# A fitted model's guesses for real and hypothetical materials (not calculations)

With ML-r2SCAN, we obtain for monoclinic Cr₆FeSc₅As₁₂ in #8 a ΔE_f of -0.8 eV/atom. Calculations on cubic Tl₆Pt₇Np₄ in #229 with ML-r2SCAN yield a ΔE_f of -0.6 eV/atom. Calculations on orthorhombic HgFe₂Sc₆ in #71 with ML-PBEsol yield a ΔE_f of -0.2 eV/atom. With ML-r2SCAN, we obtain for rhombohedral PtRhCoTa in #160 a ΔE_f of -0.5 eV/atom.